Calculated results with some random noise added

| Formula | Case | Method | Result |
|---|---|---|---|
| β-Ga2O3 | mobile interstitial Br with charge +1 | approximate HSE06 | kinetic barrier to long-range diffusion (along [0 1 0]) 0.34 eV |
| 3C-SiC | C vacancy | approximate HSE06 | transition level above valence band (+2/+1) 2.24 eV |